Surrogate-model predictions

According to estimated HSE06, the (Sr_W–Re_W) defect complex in 2H-WS2 (P63/mmc, hexagonal) (remark: shallow levels aren't counted) has a (0/-) charge transition level above the VBM of 0.33 eV.